Ti<sub>3</sub>RbN<sub>4</sub> in P2<sub>1</sub>/c, no. 14, neutral N vacancy (V<sub>N</sub>) by ML-r2SCAN+rVV10 => vacancy-induced change in total magnetic moment 0.006 μ_B
Ti<sub>6</sub>SnN<sub>4</sub> in R-3m, no. 166, neutral N vacancy (V<sub>N</sub>) by ML-DFT-r2SCAN => vacancy-induced change in total magnetic moment 0.000 μ_B